Estimates for ideal, clean interfaces

Q: What does estimated r2SCAN+rVV10 give for B1 ThSe (100) on top of hexagonal MnSb (10-10)?
A: The interface separation energy is 1.4 J/m2.

Q: What does estimated r2SCAN+rVV10 give for tetragonal TiAl3 (001) on top of orthorhombic Ir2Si (100)?
A: The interface separation energy is 5.5 J/m2.

Q: What does estimated r2SCAN+rVV10 give for the Nb (110)–OsO2 (110) interface (remark: this method has passed no lab check, and failed one on pairs that react)?
A: The work of interfacial separation per unit area is 4.3 J/m2.

Task: estimate the estimated r2SCAN+rVV10 result for cubic Laves phase MgCu2 (111) on top of cubic PbS (100) (remark: this method failed a lab check: work of separation).
Answer: interface separation energy 1.4 J/m2

Task: estimate the estimated r2SCAN+rVV10 result for orthorhombic PdGe (011) on top of body-centered cubic Nb (110).
Answer: interface separation energy 3.3 J/m2

Q: What does estimated r2SCAN+rVV10 give for P4/mmm CuAu(110) on Fm-3m Cu(110)?
A: The interface separation energy is 2.9 J/m2.

Task: estimate the estimated r2SCAN+rVV10 result for Fm-3m SrF2(110) on I-43d Sc4C3(110).
Answer: interface separation energy 1 J/m2

Q: What does estimated r2SCAN+rVV10 give for high-temperature hexagonal BaAl2O4 (0001) on top of monoclinic ZnSiO3 (100)?
A: The interface separation energy is 2 J/m2.

Q: What does estimated r2SCAN+rVV10 give for tetragonal NbAs (001) on top of hexagonal C (0001)?
A: The interface separation energy is 1.4 J/m2.

Task: estimate the estimated r2SCAN+rVV10 result for tetragonal CaMoO4 (101) on top of cubic BaSe (100).
Answer: interface separation energy 0.7 J/m2

Task: estimate the estimated r2SCAN+rVV10 result for WC-type ZrTe (10-10) on top of A15 Nb3Au (100).
Answer: interface separation energy 1.7 J/m2

Q: What does estimated r2SCAN+rVV10 give for the Re (0001)–tungsten carbide-structured TaN (10−10) interface (remark: this method has passed no lab check, and failed one on pairs that react)?
A: The work of interfacial separation per unit area is 3.1 J/m2.

Task: estimate the estimated r2SCAN+rVV10 result for the Ga (010)–Mo-ended SrMoO3 (001) interface (remark: this method has passed no lab check, and failed one on pairs that react).
Answer: work of interfacial separation per unit area 1.5 J/m2

Task: estimate the estimated r2SCAN+rVV10 result for I4/mcm Cr5B3(101) on I4/mmm K2MgH4(001) (remark: this method failed a lab check: work of separation).
Answer: interface separation energy 0.8 J/m2

Q: What does estimated r2SCAN+rVV10 give for cubic Li2Te (111) on top of orthorhombic GeSe (100)?
A: The interface separation energy is 0.4 J/m2.

Q: What does estimated r2SCAN+rVV10 give for P63/mmc WB2(0001) on I41/a AgTcO4(101) (remark: this method failed a lab check: work of separation)?
A: The interface separation energy is 3.5 J/m2.

Task: estimate the estimated r2SCAN+rVV10 result for α-Ga (111) on top of cubic LaPb3 (110).
Answer: interface separation energy 1.5 J/m2

Q: What does estimated r2SCAN+rVV10 give for orthorhombic VB (111) on top of monoclinic Nb2Se (100)?
A: The interface separation energy is 2.7 J/m2.

Q: What does estimated r2SCAN+rVV10 give for I41/amd Mo2N(001) on Fm-3m Al(111)?
A: The interface separation energy is 2.7 J/m2.

Q: What does estimated r2SCAN+rVV10 give for hexagonal Ta4AlC3 (0001) on top of cubic InSb (111)A (remark: this method failed a lab check: work of separation)?
A: The interface separation energy is 2.8 J/m2.

Q: What does estimated r2SCAN+rVV10 give for hexagonal Re (0001) on top of A15 W (111)?
A: The interface separation energy is 5.7 J/m2.

Task: estimate the estimated r2SCAN+rVV10 result for orthorhombic TiGe2 (111) on top of cubic TaC (100).
Answer: interface separation energy 1.5 J/m2

Q: What does estimated r2SCAN+rVV10 give for orthorhombic SrHfO3 (101) on top of cubic CsPbBr3 (100)?
A: The interface separation energy is 1.1 J/m2.

Task: estimate the estimated r2SCAN+rVV10 result for P4/mmm NbIr(110) on Fm-3m Fe3Al(110).
Answer: interface separation energy 4.8 J/m2

Task: estimate the estimated r2SCAN+rVV10 result for CdI2-type PdTe2 (0001) on top of tetragonal NbAs (001).
Answer: interface separation energy 2.7 J/m2

Task: estimate the estimated r2SCAN+rVV10 result for P-4m2 InGaP2(112) [zincblende (110)] on F-43m VFeSb(110).
Answer: interface separation energy 2.5 J/m2

Task: estimate the estimated r2SCAN+rVV10 result for monoclinic TaTe2 (20-1) on top of tetragonal MgF2 (100) (remark: this method failed a lab check: work of separation).
Answer: interface separation energy 0.2 J/m2

Task: estimate the estimated r2SCAN+rVV10 result for orthorhombic La3TaO7 (110) on top of wurtzite-stannite Cu2CdSiSe4 (010).
Answer: interface separation energy 0.8 J/m2

Q: What does estimated r2SCAN+rVV10 give for cubic RuAl (110) on top of monoclinic Ni3Sn4 (100)?
A: The interface separation energy is 3.2 J/m2.

Q: What does estimated r2SCAN+rVV10 give for tetragonal TaRu (110) on top of tetragonal Hf2Ge (112)?
A: The interface separation energy is 3.9 J/m2.

Task: estimate the estimated r2SCAN+rVV10 result for body-centered cubic Na (110) on top of monoclinic Pb2O3 (10-1) (remark: this method failed a lab check: work of separation).
Answer: interface separation energy 2.1 J/m2

Q: What does estimated r2SCAN+rVV10 give for cubic YZn (110) on top of cubic ZrN (100)?
A: The interface separation energy is 2 J/m2.